Task: estimate the ML-r2SCAN meta-GGA result for Mg3Sb2Se6 [Pnc2].
Answer: isotopically pure average lattice thermal conductivity at 300 K (r2SCAN, BTE) 1.55 W/m-K

Q: What does ML-r2SCAN meta-GGA give for V2SmK3O8 [P21/c]?
A: The ε_∞ is 3.18.

Task: estimate the ML-r2SCAN meta-GGA result for NiNaPS4 [I4/mcm].
Answer: ε_∞ 4.80

Task: estimate the ML-r2SCAN meta-GGA result for NiAl/InAlP2 (110).
Answer: interface energy E_int 1.24 J/m^2

Task: estimate the ML-HSE06 hybrid DFT result for Mg3La2Ba7Ge3O7 [C2/c].
Answer: predicted energy gap 0.70 eV

Q: What does ML-HSE06 hybrid DFT give for PtSb [Immm]?
A: The predicted energy gap is 0.00 eV.

Task: estimate the ML-r2SCAN+rVV10 result for Cd2Mg4K2Te7 [Pmmn].
Answer: conduction-band effective mass 0.269 m0

Q: What does ML-HSE06 + spin-orbit coupling give for the interface of In0.8125Al0.1875As0.875Sb0.125 with GaSb, (001) orientation, at the in-plane lattice constant of InAs (remark: this method failed a lab check)?
A: The conduction band offset (GaSb relative to In0.8125Al0.1875As0.875Sb0.125) is 0.68 eV.

Task: estimate the ML-r2SCAN+rVV10 result for YSi (111) (Cmcm) on top of TaC (100) (Fm-3m) (remark: this method failed a lab check).
Answer: work per unit area to separate the interface into two free surfaces 1.88 J/m^2

Task: estimate the ML model of a dielectric-dependent hybrid + spin-orbit coupling result for the interface of AgTaO3 with PbHf0.5Ti0.5O3, (001) orientation, at the in-plane lattice constant of Na0.5Ag0.5NbO3 (remark: this method failed a lab check).
Answer: conduction band offset (PbHf0.5Ti0.5O3 relative to AgTaO3) 0.29 eV

Q: What does ML-r2SCAN with HSE06's shift give for glassy B0.9Si0.1O1.55 (remark: a learned potential made the glass; this method failed a lab check)?
A: The predicted E_g (Tauc) is 8.05 eV.

Q: What does ML-DD-RSH-CAM give for a substitutional arsenic impurity at the germanium site (As_{Ge}) in SnGe7Te8 [R3m] (remark: further charges may be stable)?
A: The ε(+/0) − E_v is 0.35 eV.

Q: What does ML-r2SCAN+U give for Sr2MnVO7 [P1]?
A: The conduction-band effective mass is 7.7 m0.

Q: What does ML-r2SCAN meta-GGA give for Cu2AmO10P2 [C2/m]?
A: The bulk modulus B is 64 GPa.

Q: What does ML-HSE06 hybrid DFT give for Sn6V3In [P-4m2]?
A: The predicted energy gap is 0.00 eV.

Q: What does an ML model of the study of adsorption in HSE06 (starting from r2SCAN's structures) give for the Ti15Mg6Ca4O40(100) surface [P21/c]?
A: The HSE06-calculated fluorine adsorption energy ΔE_F is 1.08 eV.

Q: What does ML-r2SCAN meta-GGA give for RhO2/Ge (001)?
A: The interface energy E_int is -2.06 J/m^2.

Task: estimate the ML-r2SCAN with HSE06 band edges result for a substitutional aluminum impurity at the hafnium site (Al_{Hf}) in HfSrF6 [Fm-3m] (remark: further charges may be stable).
Answer: ε(0/−) − E_v 3.58 eV

Q: What does ML-r2SCAN+rVV10 give for Be14PaRbBr7Cl27 [Cm]?
A: The conduction-band effective mass is 48 m0.

Q: What does ML-r2SCAN meta-GGA give for Cr5Sc3O12 [Pm] (temperature: 300)?
A: The isotopically pure average lattice thermal conductivity at 300 K (r2SCAN, BTE) is 10.5 W/m-K.

Q: What does ML-r2SCAN meta-GGA give for the AgGd2LiO4(100) surface [P21]?
A: The ionization potential is 4.75 eV.

Task: estimate the ML-r2SCAN meta-GGA result for amorphous Sb60Ta40 oxynitride with 39% N (remark: a learned potential made the glass).
Answer: formation energy per atom -1.56 eV/atom

Q: What does ML-r2SCAN meta-GGA give for Ga2CrNiY [I-4m2]?
A: The predicted energy gap is 0.00 eV.

Task: estimate the ML-HSE06 hybrid DFT result for Ca5SrP4 [C2/m].
Answer: predicted energy gap 1.32 eV

Q: What does ML-r2SCAN+rVV10 give for Zn4Zr5Sr9N18 [C2/m]?
A: The shear modulus μ is 59 GPa.

Q: What does ML-r2SCAN+rVV10 give for Ccce AuSn4(001) on Fm-3m ScN(100) (remark: this method failed a lab check)?
A: The work per unit area to separate the interface into two free surfaces is 0.94 J/m^2.

Task: estimate the ML-r2SCAN+rVV10, quasi-harmonic to first order result for Bi7Cu6Ba4 [Pmmm].
Answer: α_V/3 at 300 K (r2SCAN) 19.0 10⁻⁶/K

Q: What does ML-r2SCAN+rVV10 with HSE06 band edges give for P-43m Cu3TaTe4(110) on P-3m1 BaMg2Bi2(10-11)?
A: The valence band offset (Cu3TaTe4 relative to BaMg2Bi2) is -1.08 eV.

Q: What does ML-HSE06 hybrid DFT give for BrO2H [P212121]?
A: The predicted energy gap is 4.70 eV.

Q: What does ML-r2SCAN meta-GGA give for a-SiO2/a-HfO2 (oxide layer: 75% Ge + 25% Tc) (remark: a learned potential made the glass; this method failed a lab check; the HfO2 is largely crystalline)?
A: The V_t shift is -0.177 V.

Q: What does ML-r2SCAN meta-GGA give for Mg2BSbO6 [R3] (remark: without LO-TO splitting)?
A: The highest optical phonon frequency at Γ is 987 cm^-1.

Task: estimate the ML-r2SCAN meta-GGA result for VZrB4 [Pbam].
Answer: bulk modulus B 251 GPa